Neither calculated nor measured, every value below is a machine-learned model's estimate of what the named method would find. Some random noise has been added.

If you need the interfacial work of separation (both surfaces relaxed, impurity retained by the one that binds it more strongly) for an overlayer of Mo(110) on Pd-ended delafossite-type PdCoO2(0001) with a sheet density of 1.3e15 H atoms per cm² at the buried interface (remark: this method has passed no lab check, and failed one on pairs that react), ML-estimated r2SCAN+rVV10 gives 3.90 J/m².
Q: What is the ML-estimated r2SCAN+rVV10 impurity-modified work of separation for an overlayer of In(101) on NiSi2(110) (fluorite structure) with a sheet density of 7.8e14 Mn atoms per cm² at the buried interface (remark: this method has passed no lab check, and failed one on pairs that react)? A: about 2.13 J/m2.
Note that the ML-estimated r2SCAN relaxed interfacial work of separation for the TiN(001)/Si2N2O(110) (sinoite structure) junction incorporating 2.4e14 O atoms per square centimetre (remark: not checked against measurements) is 0.8 J/m2.
Note that the ML-estimated r2SCAN+rVV10 relaxed work of separation (impurity left on the energetically preferred surface) for an overlayer of Al3Sc(111) on Ti-ended aluminium diboride-type TiB2(0001) with 9.7 atoms/nm² of Cl at the buried interface (remark: this method has passed no lab check, and failed one on pairs that react) is 0.5 J/m².
As for the Ru(0001)/rock salt-type ZrC(110) boundary decorated with 0.25 ML of H (remark: this method has passed no lab check, and failed one on pairs that react), the relaxed separation energy per unit area with ML-estimated r2SCAN+rVV10 comes out at 4.1 J/m2.
The predicted work of adhesion (energy per area to part the interface into relaxed surfaces, leaving the impurity where the energy is lower) for Ru(0001)/rhombohedral perovskite-type LaAlO3(10-10) with 0.42 ML of N between film and substrate (remark: not checked against measurements), using ML-estimated r2SCAN, is 0.9 J/m².
Note that the ML-estimated r2SCAN+rVV10 interfacial work of separation (both surfaces relaxed, impurity retained by the one that binds it more strongly) for an interface holding 8.1 atoms/nm² of Al between Au(001) and NiSi(011) (MnP structure) (remark: this method has passed no lab check, and failed one on pairs that react) is 2.4 J/m2.
If you need the interfacial work of separation (both surfaces relaxed, impurity retained by the one that binds it more strongly) for Sc2O3(110) (bixbyite structure) covered first with 8.8e14 N atoms per square centimetre and then with W(110) (remark: not checked against measurements), ML-estimated r2SCAN gives 0.9 J/m2.
